Learned estimates of DFT results for possibly hypothetical materials

With ML-r2SCAN, we obtain for ZrOs2/ZnSe (110) an interface energy of 0.59 J/m2.
Calculations on amorphous Sn49S37In14 oxide with ML-r2SCAN (remark: a learned potential made the glass) yield an ε(0) of 10.3.
Calculations on C9H7GeO2 (P21) with ML-r2SCAN+rVV10 yield an electron effective mass of 5.4 m0.
With ML-r2SCAN+rVV10, we obtain for a (110)-oriented surface of Cs2Cu2USe4 (C2/m) a valence band maximum below the vacuum level of 3.40 eV.
With ML-r2SCAN, we obtain for C8H19NO8 (P-1) an estimated band gap of 5.17 eV.
Calculations on Hf2Au on InAlAs2(001) with ML-r2SCAN with HSE06 band edges (remark: this method failed a lab check) yield an electron injection barrier of 0.43 eV.
Calculations on a (0001)-oriented surface of BaNb2V2O11 (R-3m) (from the bulk band edges) with ML-HSE06 yield a valence band maximum below the vacuum level of 6.30 eV.
Calculations on Rb3PbBr6 (R-3) with ML-r2SCAN+rVV10 yield an effective mass (holes) of 7.8 m0.
Calculations on melt-quenched amorphous silicon lanthanum boron oxide (La/(Si+La+B) = 0.34, B/(Si+La+B) = 0.05) with ML-r2SCAN with HSE06's shift (remark: a learned potential made the glass; this method failed a lab check) yield an estimated optical gap E_opt from Tauc extrapolation of 6.51 eV.
Calculations on BaLaCuH4O (Ama2) with ML-r2SCAN yield an electron effective mass of 0.91 m0.
With ML-r2SCAN with HSE06 band edges, we obtain for a Ge-on-Sr antisite in Sr2Ge3O8 (C2/m) (remark: further charges may be stable) an E(+1/0) - E_VBM of 2.09 eV.
With ML-r2SCAN, we obtain for MoSe2O9 (P-1) (remark: without LO-TO splitting) a highest phonon wavenumber at q = 0 (without LO–TO splitting) of 1072 cm^-1.
Calculations on melt-quenched amorphous Te-S (11 at.% S, balance Te) with ML-r2SCAN+rVV10 (remark: a learned potential made the glass) yield a Young's modulus of 18.8 GPa.
With ML-HSE06, we obtain for K2PbF4 (P21/c) a clamped-ion dielectric permittivity ε(∞) of 2.31.
Calculations on melt-quenched amorphous AgSe9 with ML-r2SCAN+rVV10 (remark: a learned potential made the glass) yield a material density of 4.83 g/cc.
With ML-r2SCAN, we obtain for SrZn2GaIrAu9 (I-4m2) a rigidity modulus of 26.2 GPa.